Learned estimates of DFT results for materials that may not exist (not first-principles results).

Calculations on R3̄c Fe₂O₃(101̄1) with a Fm3̄m RbBr(100) overlayer, coincidence cell 3 with ML-r2SCAN+rVV10 (remark: this method failed a lab check) yield a work of separation of 0.48 J/m².
With ML-DFT-HSE06, we obtain for BeHg₂Te₄Zn (I4̄2m) a predicted band gap of 1.30 eV.
With ML-DFT-r2SCAN, we obtain for amorphous FeSiC alloy (atomic ratio Fe:Si:C = 76:10:14) (remark: a learned potential made the glass; the modulus is about 15% above a fully relaxed glass's) a Young's modulus of 166 GPa.
Calculations on TlBaPbBiAsF5 (R3m) with ML-rev-vdW-DF2 yield a predicted band gap of 0.35 eV.